Provenance: each value below was estimated by a machine-learned model emulating the named method, and none was calculated or measured. Some random noise has been added.

If estimated r2SCAN is used for the boron interstitial at the interface of Y<sub>2</sub>In on Si (001) (remark: an idealized interface), the resulting interface segregation energy (referenced to the dopant inside the semiconductor, negative if the best interface site attracts it) is -3.5 eV.
When the Lu<sub>0.8</sub>Ti<sub>0.2</sub>O<sub>1.6</sub>/Si (001) heterointerface hosting indium at a site normally held by Si (remark: an idealized interface; a learned potential made the glass) is treated with estimated r2SCAN, the segregation energy (final minus initial energy as the dopant leaves the semiconductor interior for the best interface site) is about -0.6 eV.
Estimated r2SCAN solute segregation energy (energy with the dopant at its preferred interface site less that with it in the semiconductor) for one germanium atom in place of a host Si atom in the interfacial region of ErS/Si (111) (remark: an idealized interface): -0.3 eV.
Estimated r2SCAN predicts the best-site segregation energy for the Ta_i defect at the interface that Si (001) forms with TiAl (remark: an idealized interface) to be -3.20 eV.
We consider one aluminum atom in place of a host Si atom at the junction of Pt<sub>3</sub>Ga (relaxed from COD 1523390) and Si (001) (remark: an idealized interface), for which the estimated r2SCAN best-site segregation energy (interface minus semiconductor interior) is about -2.04 eV.
Next is the TiNi<sub>2</sub>Ga/Si (001) heterointerface hosting an interstitial sodium atom (remark: an idealized interface), where estimated r2SCAN puts the dopant segregation energy at -0.3 eV.
The estimated r2SCAN value of the bulk-to-interface segregation energy for interstitial nitrogen located at the Si (110)/ScIr boundary (remark: an idealized interface) is -1.5 eV.
